{"compound": "Mo", "space_group": "Im-3m", "system": "dilute Ni solute", "method": "ML-DFT (r2SCAN)", "enthalpy of dissolution of the solute from its elemental form [eV]": 0.9}
{"compound": "amorphous silicon aluminum strontium oxide (Al/(Si+Al+Sr) = 0.29, Sr/(Si+Al+Sr) = 0.22)", "method": "an ML model of a learned potential", "density [g/cm^3]": 2.9}
{"compound": "a-Si–Te (87 at.% Si and 13 at.% Te)", "method": "ML-r2SCAN+rVV10", "remark": "a learned potential made the glass", "density [g/cm^3]": 3.5}
{"compound": "AgAu₃Cr₅Ru", "space_group": "P4/mmm", "system": "(115) facet", "method": "ML-DFT (r2SCAN)", "r2SCAN E_ad(NH₃) [eV]": -1.0}
{"compound": "Cu₂IrZn", "space_group": "I-4m2", "method": "ML-DFT (r2SCAN)", "ħω_p [eV]": 5.6}
{"compound": "CaO₂Zn", "space_group": "Pbca", "method": "ML-r2SCAN+rVV10", "bulk modulus B_0 [GPa]": 114}
{"compound": "a-Ta–Sb–Te–Se (52 at.% Ta, 14 at.% Sb, 13 at.% Te and 21 at.% Se)", "method": "ML-DFT (r2SCAN)", "remark": "a learned potential made the glass", "dielectric constant κ (static)": 20}
{"compound": "Ba₂BiO₆Sc", "space_group": "Fm-3m", "method": "ML-DFT (r2SCAN)", "formation energy per atom [eV/atom]": -2.7}